Machine-learning estimates, not calculations

When the Ga-on-N substitution paired with substitutional Fe on the Al site at nearest-neighbour distance in wurtzite AlN is calculated with ML-estimated HSE06 (remark: shallow levels aren't counted), the location of ε(+1/0) above the valence band edge is 2.52 eV. We ran estimated HSE06 on a complex of a B_Ce substitution and P replacing an O atom in cubic CeO2 (remark: shallow levels aren't counted) and found that its transition level above valence band (+4/+2) is 1.95 eV. When Fe_Ti + V_Ti complex, q = -5 in TiO2 [P42/mnm] (rutile) is calculated with surrogate HSE06, the energy barrier for diffusion (excluding formation) is 1.66 eV. When the Se_As substitutional defect adjacent to the F-on-As substitution in zinc-blende GaAs is calculated with ML-estimated HSE06 (remark: shallow levels aren't counted), the transition level above valence band (+1/-1) is 1.03 eV. When the first-neighbour pair formed by Sn on the Si sublattice and the Al_Zr substitutional defect in zircon, ZrSiO4 is calculated with ML-predicted HSE06, the pair binding energy (Al_Zr(+1) + Sn_Si(0) → Al_Zr–Sn_Si(+1)) is 0.67 eV. We ran surrogate HSE06 on substitutional Al on the Ga site with substitutional Mo on the Ga site as its nearest neighbour in β-Ga2O3 and found that its complex binding energy with E_F at the conduction band's bottom is -0.01 eV. When a F interstitial beside Nb in place of one Si atom in α-quartz SiO2 is calculated with ML-predicted HSE06, the neutral binding energy is 4.58 eV. When the nearest-neighbour configuration of one Y atom in place of a host Al atom and interstitial Cl in θ-Al2O3 is calculated with ML-HSE06, the energy gain upon Y_Al(0) + Cl_i(-1) → Y_Al–Cl_i(-1) is 0.74 eV.